Properties predicted by machine learning

Task: estimate the ML-r2SCAN result for BiTe3Tl3 [R3m, rhombohedral].
Answer: shear modulus of elasticity 8.9 GPa

Task: estimate the ML-r2SCAN result for Pd/3C-SiC(001).
Answer: specific interface energy γ_i -0.37 J/m2

Q: What does ML-r²SCAN+rVV10 give for Zn2Be2Se3S [C2]?
A: The shear modulus of elasticity is 43.6 GPa.

Q: What does ML-r²SCAN+rVV10 give for Ni(111) on Li2CO3(001) (zabuyelite structure) (remark: this method failed a lab check)?
A: The ideal work of separation (W_sep) is 0.47 J/m2.

Q: What does ML-r²SCAN+rVV10 give for Immm Nb3B4(001) on F-43m GaAs(110) (remark: this method failed a lab check)?
A: The separation work is 2.78 J/m2.

Task: estimate the ML-PBEsol result for CaGeNi [Pmn21, orthorhombic].
Answer: ΔH_f -0.57 eV atom⁻¹

Q: What does ML-r2SCAN give for HfVO4F [C2/m]?
A: The m_h is 4.3 mₑ.

Task: estimate the ML-r²SCAN with HSE06 band edges result for ErGa3/AlN(10-10) (remark: this method failed a lab check; 4f levels left out).
Answer: n-type Schottky barrier 2.35 eV

Task: estimate the ML-r²SCAN+rVV10 with HSE06 band edges result for the W(111)/1L ZrNCl junction (remark: this method failed a lab check).
Answer: n-type Schottky barrier -0.07 eV

Q: What does ML-HSE06 give for the (010) K3NaO7P2 surface [C2221, orthorhombic] (from the bulk band edges)?
A: The ionisation energy is 5.56 eV.

Task: estimate the ML-r²SCAN+U result for BaF7MgTi [P21/c, monoclinic].
Answer: ΔH_f -3.90 eV atom⁻¹

Task: estimate the ML-r²SCAN+rVV10 result for amorphous Ta48Ti36Hf16 oxide (remark: a learned potential made the glass).
Answer: density 6.78 g/cm³

Q: What does ML-r2SCAN give for Au3Ba2Sr2 [Cmcm, orthorhombic]?
A: The shear modulus of elasticity is 11.3 GPa.

Q: What does ML-r2SCAN give for amorphous Ge28Se58Te14 (remark: a learned potential made the glass)?
A: The DC dielectric constant is 9.8.

Q: What does ML-r2SCAN give for amorphous Si56H21N15C8 at 2.205 g/cm³ (remark: a learned potential made the glass)?
A: The DC dielectric constant is 11.8.

Task: estimate the ML-G0W0 with spin-orbit coupling result for O6SnTh2 [P-3m1, trigonal].
Answer: predicted band gap 5.50 eV